Task: estimate the ML-r2SCAN+rVV10 result for a (20-1) slab of monoclinic Mn4Cu (C2/c).
Answer: work function φ 4.13 eV

Task: estimate the ML-RPBE result for a (013) slab of orthorhombic AgSnTeS4 (Imma).
Answer: specific surface energy 0.03 J/m²